Values estimated by a neural network for materials that may not exist (not first-principles results):

Formula & Functional & Remark & Conduction band offset (barrier for electrons) [eV] \\
\hline
amorphous La0.8Y0.2O1.5 on GaN & ML-r2SCAN with hybrid band edges & a learned potential made the glass; this method failed a lab check & 1.65 \\
amorphous Hf0.6Ti0.4O1.45N0.36 on GaN & ML-r2SCAN with hybrid band edges & a learned potential made the glass; this method failed a lab check & 0.68 \\
amorphous N2O5 on InSb & ML-r2SCAN with hybrid band edges & a learned potential made the glass; this method failed a lab check & 3.33 \\
a-Sc$_{0.5}$Zr$_{0.5}$Te$_{1.5}$N$_{0.17}$/4H-SiC & ML-r2SCAN with hybrid band edges & a learned potential made the glass; this method failed a lab check & 0.24 \\
a-Si$_{0.9}$Mg$_{0.1}$O$_{1.16}$N$_{0.5}$/In$_2$AsP & ML-r2SCAN with hybrid band edges & a learned potential made the glass; this method failed a lab check & 4.05 \\
a-Mo$_{0.6}$Ta$_{0.4}$O$_{2.2}$/4H-SiC & ML-r2SCAN with hybrid band edges & a learned potential made the glass; this method failed a lab check & -0.10 \\
a-Tb$_{0.6}$Er$_{0.4}$O$_{1.5}$/1L WSe$_2$ & ML-r2SCAN with hybrid band edges & a learned potential made the glass; this method failed a lab check; 4f levels left out & 2.59 \\
a-Al$_{0.6}$Ge$_{0.4}$O$_{1.7}$/3C-SiC & ML-r2SCAN with hybrid band edges & a learned potential made the glass; this method failed a lab check & 1.41 \\
a-Al$_{0.6}$Ga$_{0.4}$O$_{1.5}$/3C-SiC & ML-r2SCAN with hybrid band edges & a learned potential made the glass; this method failed a lab check & 1.15 \\
a-Sc$_{0.7}$Er$_{0.3}$O$_{1.5}$/GaN & ML-r2SCAN with hybrid band edges & a learned potential made the glass; this method failed a lab check; 4f levels left out & 1.62 \\
a-BPO$_4$/GaN & ML-r2SCAN with hybrid band edges & a learned potential made the glass; this method failed a lab check & 4.87 \\
a-Tm$_{0.6}$Si$_{0.4}$O$_{1.7}$/GaN & ML-r2SCAN with hybrid band edges & a learned potential made the glass; this method failed a lab check; 4f levels left out & 2.56 \\